Approximate values from a learned model for known or invented materials (not calculations):

Calculations on Sb2O2Te (space group #139) with ML-r2SCAN yield a room-temperature resistivity of 60 μΩ cm.
With ML-r2SCAN+rVV10, we obtain for AgNpBr5 (space group C2/c) an effective hole mass of 4.2 m_0.